Machine-learning estimates, not calculations

{"compound": "Zn(0001)/Sc₂Si₂O₇(110) (thortveitite type)", "method": "surrogate r2SCAN+rVV10", "remark": "this method failed a lab check: a work of adhesion's change between two substrates", "work of separation [J/m^2]": 0.42}
{"compound": "CuAl₂(110)/LiTl(100) interface", "method": "surrogate r2SCAN+rVV10", "work of separation [J/m^2]": 1.57}
{"compound": "LiGa(111)/hexagonal Si₃N₄(101̄0) interface", "method": "surrogate r2SCAN+rVV10", "remark": "this method failed a lab check: work of separation", "work of separation [J/m^2]": 2.34}
{"compound": "LaMg₃(100)/LaSb(100) interface", "method": "surrogate r2SCAN+rVV10", "work of separation [J/m^2]": 1.19}